Machine-learning estimates, not calculations

Calculations on the -2 state of the Hf_Si–V_Si complex in SiC [P63mc] (4H) with estimated HSE06 yield a diffusion barrier of 3.77 eV.
With ML-estimated HSE06, we obtain for interstitial Se atoms with charge +2 in GeO2 [P3121] (α-quartz) a rate-limiting migration barrier of 1.01 eV.
With ML-estimated r2SCAN, we obtain for Te substituting N and migrating via a N vacancy in the +2 charge state in β-Si3N4 an energy barrier for diffusion (excluding formation) of 4.97 eV.
With ML-HSE06, we obtain for mobile interstitial Co carrying total charge 0 in Ge (diamond-cubic) a diffusion barrier of 0.14 eV.